Q: What does ML-r2SCAN+rVV10 give for C5H9N3 (space group P2_12_12_1)?
A: The total magnetic moment per atom is 0.00 μ_B/atom.